Compound; Space group; Theory; Result
Ca₂₂Hf₇MgNi₁₄Pt; P2, monoclinic; ML-r2SCAN meta-GGA; formation energy -0.18 eV/atom
NdCoPd; Im3̄m, cubic; ML-r2SCAN meta-GGA; bulk modulus 97 GPa